At the ML-r²SCAN level, LaNi₄Ge₂ (R-3m) shows a formation energy of -0.5 eV/atom. According to ML-r²SCAN, Ba3SrZr2Ir2O12 (R-3) has a formation energy of -2.7 eV/atom.